{"compound": "C₁₂H₈FNO₅S", "space_group": "P1̄, no. 2", "method": "ML-hybrid DFT (HSE06)", "predicted band gap with spin-orbit coupling [eV]": 3.32}
{"compound": "Pa₂RbO₆", "space_group": "Imma, no. 74", "method": "ML-r2SCAN+U", "predicted band gap with spin-orbit coupling [eV]": 0.07}